Learned estimates of DFT results for possibly hypothetical materials

[ML-DFT (r2SCAN)] BaSnV2O8 (space group P-3): vibrational free energy (50 K) = 70.2 meV/atom
[ML-r2SCAN+rVV10] Ca2BiInS5 (space group Cmc2_1, No. 36): vibrational free energy (50 K) = 31.9 meV/atom
[ML-DFT (r2SCAN)] BaCaSn (space group P4/nmm, No. 129): vibrational free energy (50 K) = 17.2 meV/atom
[ML-DFT (r2SCAN)] Sr2OCl2 (space group P42/nmc): vibrational free energy (50 K) = 32.4 meV/atom
[ML-DFT (r2SCAN)] Cd6ZrO8 (space group Fm-3m, No. 225): vibrational free energy (50 K) = 47.6 meV/atom
[ML-r2SCAN+rVV10] Te3SO8 (space group P-1, No. 2): vibrational free energy (50 K) = 71.1 meV/atom
[ML-DFT (r2SCAN)] Hg3PdO4 (space group Pc, No. 7): vibrational free energy (50 K) = 46.8 meV/atom
[ML-DFT (r2SCAN)] ZrCoAu (space group Cmcm, No. 63): vibrational free energy (50 K) = 26.3 meV/atom
[ML-DFT (r2SCAN)] CaCuSb (space group P63/mmc): vibrational free energy (50 K) = 24.2 meV/atom
[ML-r2SCAN+U] Fe3Y7O13Cl (space group R3c, No. 161): vibrational free energy (50 K) = 56.1 meV/atom
[ML-r2SCAN+U+rVV10] GaFeO4 (space group R-3m, No. 166): vibrational free energy (50 K) = 74.0 meV/atom
[ML-DFT (r2SCAN)] BaOs2P2 (space group I4/mmm, No. 139): vibrational free energy (50 K) = 37.3 meV/atom
[ML-r2SCAN+rVV10] PtPbF6 (space group P1, No. 1): vibrational free energy (50 K) = 49.2 meV/atom
[ML-DFT (r2SCAN)] Nb4Fe3SeS15 (space group R-3, No. 148): vibrational free energy (50 K) = 46.1 meV/atom
[ML-r2SCAN+rVV10] N4H12O3In2 (space group C2/c, No. 15): vibrational free energy (50 K) = 208.4 meV/atom
[ML-r2SCAN+rVV10] Ge3As4Se6O6 (space group C2, No. 5): vibrational free energy (50 K) = 47.6 meV/atom
[ML-r2SCAN+rVV10] K2CaCl4 (space group Pbam, No. 55): vibrational free energy (50 K) = 25.1 meV/atom
[ML-DFT (r2SCAN)] Ba2CaCuAl2H14 (space group C2/c, No. 15): vibrational free energy (50 K) = 146.0 meV/atom
[ML-DFT (r2SCAN)] double perovskite Sr2ZnTeO6 (space group I4/m, No. 87): vibrational free energy (50 K) = 58.4 meV/atom
[ML-r2SCAN+U] Sr7CaV8Fe8O40 (space group C2/c, No. 15): vibrational free energy (50 K) = 67.5 meV/atom
[ML-r2SCAN+U] SnZrF6 (space group R-3, No. 148): vibrational free energy (50 K) = 41.8 meV/atom
[ML-r2SCAN+rVV10] Ba8CaSb6 (space group R-3, No. 148): vibrational free energy (50 K) = 13.2 meV/atom
[ML-r2SCAN+rVV10] Rb3GaS3 (space group R3m, No. 160): vibrational free energy (50 K) = 25.4 meV/atom
[ML-DFT (r2SCAN)] Sn3GeO8F4 (space group Pmmn, No. 59): vibrational free energy (50 K) = 68.3 meV/atom
[ML-DFT (r2SCAN)] KNiH3 (space group Pm-3m, No. 221): vibrational free energy (50 K) = 124.2 meV/atom
[ML-r2SCAN+rVV10] WO2F2 (space group P2_1/c, No. 14): vibrational free energy (50 K) = 69.7 meV/atom
[ML-r2SCAN+rVV10] Cs2AsSe4 (space group C2/m): vibrational free energy (50 K) = 18.3 meV/atom
[ML-r2SCAN+rVV10] CaRa3S4 (space group P4/mmm, No. 123): vibrational free energy (50 K) = 23.5 meV/atom
[ML-DFT (r2SCAN)] Cs2BiWO4(PO4) (space group Ibca, No. 73): vibrational free energy (50 K) = 64.8 meV/atom
[ML-DFT (r2SCAN)] CdPt(SeO3)2 (space group C2/c): vibrational free energy (50 K) = 63.1 meV/atom
[ML-r2SCAN+U] BaIn2TiF8 (space group P2/m, No. 10): vibrational free energy (50 K) = 39.5 meV/atom
[ML-DFT (r2SCAN)] Tb3GaO6 (space group Cmc21): vibrational free energy (50 K) = 60.3 meV/atom